Estimates from a network trained on simulations (not first-principles results):

With ML-DFT (r2SCAN), we obtain for Ba6Cl3NF2 [C2/m] a plasma frequency along the direction where it is highest of 3.05 eV.
With ML-DFT (r2SCAN), we obtain for Sc4Sb2PdRh3 [C2/m, no. 12] a plasma frequency along the direction where it is highest of 3.58 eV.
Calculations on Pt18Ru3AgNb15Mg2 [R-3m, no. 166] with ML-DFT (r2SCAN) yield a plasma frequency along the direction where it is highest of 3.66 eV.
With ML-DFT (r2SCAN), we obtain for Al3Pd4Mg [P4/mmm, no. 123] a plasma frequency along the direction where it is highest of 7.67 eV.
With ML-DFT (r2SCAN), we obtain for ordered Ba1.5Sr10.5Ca7CeAg16 [R3m, no. 160] a plasma frequency along the direction where it is highest of 2.49 eV.
Calculations on Nd3SbSe2 [Immm, no. 71] with ML-DFT (r2SCAN) yield a plasma frequency along the direction where it is highest of 4.91 eV.
With ML-DFT (r2SCAN), we obtain for RhPt2Co3Ga2 [P21/m, no. 11] a plasma frequency along the direction where it is highest of 5.18 eV.
With ML-DFT (r2SCAN), we obtain for Pt3Ir2Nb3 [Pm, no. 6] a plasma frequency along the direction where it is highest of 4.08 eV.